About these data: all values are estimated by a machine-learned model of the named method and are neither calculated nor measured. Some random noise has been added.

In estimated HSE06, the binding energy (neutral pair relative to its separate neutral parts, positive if bound) associated with an interstitial Nb atom immediately neighbouring In on a host lattice site in silicon is 1.51 eV.
With exchange and correlation described by estimated r2SCAN, the segregation energy per atom (most stable interface position minus a position inside the semiconductor) for Zn on a host lattice site at the boundary between Ge(110) and a film of Tl (hcp) (remark: an idealized interface) is -0.8 eV.
[estimated r2SCAN] The work of separation (relaxed separated slabs minus the joined interface, per unit area, with the impurity on its preferred side) for the Ru(0001)/BaO-ended BaZrO3(001) (cubic perovskite structure) boundary decorated with F at a dose of 6.6e14 cm^-2 (remark: not checked against measurements) is 1.30 J/m².
For an interface holding 2.3 Al atoms per square nanometre between Ca(001) and Ga2O3(100) (β-gallia structure) (remark: not checked against measurements), the relaxed work of separation (cost per unit area of detaching the film, with the impurity on the more favourable face) expected from estimated r2SCAN is about 1.7 J/m².
The table lists the estimated HSE06 defect-defect binding energy for the Cr interstitial immediately neighbouring O at a site normally held by As in AlAs (remark: all defects neutral) as 1.3 eV.
Note that the estimated r2SCAN interface segregation energy for an interstitial Li atom placed at the Mo8P5-on-Si(111) interface (remark: an idealized interface) is -1.2 eV.
